Properties predicted by machine learning for possibly hypothetical materials (not first-principles results):

* AlPO4 (P2/c), (110) surface, from the bulk band edges: ML-r²SCAN E_vac − E_VBM 9.05 eV